Within ML-DFT-r2SCAN, the point defect V_Zn^{0} in YZn3 (space group #194) (Zn-rich growth conditions) is found to have a formation enthalpy of 1.0 eV. InGaTe (space group #109) was studied in ML-DFT-r2SCAN, where its estimated bandgap equals 0.0 eV. Within ML-DFT-r2SCAN, a ZrGe7O16(101) slab (space group #3) is found to have a surface energy σ of 1.0 J m-2. amorphous Si63Mg29Ti8 oxide was studied in ML-DFT-HSE06 (remark: a learned potential made the glass), where its estimated band gap including tail states equals 4.6 eV. Pna21 MgSiN2(100) on Im-3 IrP3(110), fit 2 was studied in ML-r²SCAN+rVV10 (remark: this method failed a lab check), where its work of separation equals 1.9 J m-2. BaZn5Ag2Pd9 (space group #123) was studied in ML-DFT-r2SCAN, where its estimated bandgap equals 0.0 eV. the K2O(111)/NdN(100) interface was studied in ML-r²SCAN+rVV10 with HSE06 band edges (remark: 4f levels left out), where its valence-band edge of K2O above that of NdN equals -0.9 eV. Nb3Sn/β-Ga2O3(001) was studied in ML-r²SCAN with HSE06 band edges (remark: this method failed a lab check), where its n-type Schottky barrier height equals 0.2 eV. RbTi2Cl7 (space group P21/m) was studied in ML-r²SCAN+U+rVV10, where its bulk modulus equals 18 GPa. amorphous Zr69La20Cr11 oxide was studied in ML-r²SCAN+rVV10 (remark: a learned potential made the glass), where its E_form equals -3.5 eV per atom. the junction between GaAs and Al0.5Ga0.5As0.9375P0.0625 on a (001) GaAs0.5Sb0.5 substrate was studied in ML-HSE06+SOC (remark: this method failed a lab check), where its valence-band edge of GaAs above that of Al0.5Ga0.5As0.9375P0.0625 equals 0.3 eV. Within ML-DFT-r2SCAN, Cs6Ba2CaI12 (space group #148) is found to have a bulk modulus of 11 GPa. Li8N2Se (space group #97) was studied in ML-DFT-r2SCAN, where its high-frequency dielectric constant ε∞ (r2SCAN) equals 4.9. single-layer PtS2 in contact with As(01-12) was studied in ML-r²SCAN+rVV10, where its ideal work of separation (unrelaxed) equals 0.4 J m-2. Sr10Mo5O17 (space group #2) was studied in ML-DFT-r2SCAN, where its estimated bandgap equals 0.4 eV. Ta2Ga2Al (space group C2/c) was studied in ML-DFT-r2SCAN, where its modulus of rigidity equals 89 GPa.